Surrogate-model predictions

Compound & Method & Remark & Interfacial work of separation [J m⁻²] \\
\hline
monoclinic TaS$_3$ (10$\bar{2}$) grown on orthorhombic Ba$_2$ZnAs$_2$ (010) & estimated r²SCAN+rVV10 & this method failed a lab check: work of separation & 0.6 \\
C2/c BiVO4(010) on R-3m NaHF2(01-12) & estimated r²SCAN+rVV10 & - & 0.5 \\
cubic NiSi$_2$ (110) grown on cubic MnS (100) & estimated r²SCAN+rVV10 & this method failed a lab check: work of separation & 0.8 \\
RuAl (110) bonded to V$_2$C (110) (ζ-Fe2N structure) & estimated r²SCAN+rVV10 & this method has passed no lab check, and failed one on pairs that react & 4.4 \\
R-3c InF3(10-14) on Fm-3m RbH(110) & estimated r²SCAN+rVV10 & - & 1.7 \\
tetragonal Hf$_3$Ge$_2$ (100) grown on hexagonal YGa$_2$ (11$\bar{2}$0) & estimated r²SCAN+rVV10 & - & 2.3 \\
P63/mcm Ta5N6(0001) on P63/mmc SrAgP(0001) & estimated r²SCAN+rVV10 & this method failed a lab check: work of separation & 2.4 \\
rhombohedral GeSb$_2$Te$_4$ (0001) grown on trigonal CaO$_2$H$_2$ (0001) & estimated r²SCAN+rVV10 & - & 0.2 \\
Pnnm Zr2Se(100) on Fm-3m Ac(111) & estimated r²SCAN+rVV10 & - & 1.7 \\
Fm-3m TbAs(100) on C2/m BiSe2(100) & estimated r²SCAN+rVV10 & this method failed a lab check: work of separation & 0.9 \\
hexagonal Ti (10$\bar{1}$0) grown on hexagonal Ti$_2$AlN (10$\bar{1}$0) & estimated r²SCAN+rVV10 & - & 3.2 \\
triclinic Nb$_2$Se$_9$ (010) grown on orthorhombic Ba$_3$P$_4$ (110) & estimated r²SCAN+rVV10 & - & 1 \\